* amorphous B33Na31Si24H12 oxide: ML-DFT-r2SCAN (remark: a learned potential made the glass) static dielectric constant ε_0 5.26
* Al0.875In0.125P/AlSb0.625P0.375 on InP(110): ML-HSE06+SOC (remark: this method failed a lab check) VBO (In0.125Al0.875P − AlP0.375Sb0.625) -0.66 eV
* a-Te-Se-Sb-Si (18 at.% Se, 17 at.% Sb and 15 at.% Si, balance Te): ML-r2SCAN+D3 (remark: a learned potential made the glass) energy of formation -0.07 eV atom⁻¹
* a-Te-S-Sb-Ge (35 at.% S, 6 at.% Sb and 4 at.% Ge, balance Te): ML-r2SCAN+D3 (remark: a learned potential made the glass) energy of formation 0.03 eV atom⁻¹
* amorphous Ti-doped GeO2 (15 cation % Ti): ML-DFT-HSE06 (remark: a learned potential made the glass) predicted bandgap with tail states 4.83 eV
* a-MgZrSiON (40.8 at.% Mg, 3.8 at.% Zr, 2.8 at.% Si, 49.4 at.% O and 3.2 at.% N): ML-DFT-r2SCAN (remark: a learned potential made the glass) static dielectric constant ε_0 11.2
* ScMg4In5 [P4/mmm]: ML-DFT-r2SCAN Drude plasma frequency 6.29 eV
* a-Se-Sb-Si (26 at.% Sb and 12 at.% Si, balance Se): ML-r2SCAN+rVV10 (remark: a learned potential made the glass) Young's modulus (Y) 16.0 GPa
* NbCrN on GaN(000-1): ML-r2SCAN with HSE06 band edges (remark: this method failed a lab check) Schottky barrier to the conduction band 0.89 eV
* amorphous lanthanum hafnium lead oxide (La0.6Hf0.3Pb0.1O1.6): ML-r2SCAN+rVV10 (remark: a learned potential made the glass) formation energy E_f -3.53 eV atom⁻¹
* Cs2ZnF4 [I4/mmm, No. 139]: ML-HSEsol (remark: without LO-TO splitting) maximum zone-center phonon frequency (no LO-TO splitting) 379 1/cm
* ZnCd3Si2P2S10 [C2/m], (11-1) surface, from the bulk band edges: ML-DFT-HSE06 valence band maximum below the vacuum level 6.30 eV
* Co5Ta7N12 [C2/m, No. 12]: ML-DFT-r2SCAN ΔE_f -0.80 eV atom⁻¹
* ZrOSe [P4/nmm, No. 129]: ML-DFT-r2SCAN B_0 140 GPa
* Ba2ZnAs2 [Ibam, No. 72], Zn_{i} diffusion, ion charge: 2, path: the easiest: ML-HSE06 on a learned potential's paths migration energy barrier 0.77 eV
* H12C11N16 [P-3m1, No. 164]: ML-r2SCAN+rVV10 shear modulus 7.3 GPa